Surrogate-model predictions for possibly hypothetical materials (not first-principles results):

crystal & symmetry & system & theory & remark & result \\
\hline
indium & R-3m, #166 & dilute solid solution of strontium & ML-r2SCAN+rVV10 & - & heat of solution from its element -1.12 eV \\
CrB(111) [Cmcm] contact on IrP3(110) [Im-3] & - & - & ML-r2SCAN+rVV10 with HSE06 band edges & this method failed a lab check & electron barrier 0.95 eV \\